# Approximate values from a learned model for materials that may not exist (not simulated directly)

| crystal | symmetry | functional | bulk modulus B [GPa] |
|---|---|---|---|
| ZrRh3B | Pm-3m | ML-r2SCAN+rVV10 | 241 |
| Ta₂Mn₃Ru | R-3m, no. 166 | ML-r²SCAN | 174 |
| CeMoO₃ | Pnma, no. 62 | ML-r2SCAN+U+rVV10 | 178 |
| HgSi₈ | Pmm2, no. 25 | ML-r2SCAN+rVV10 | 85 |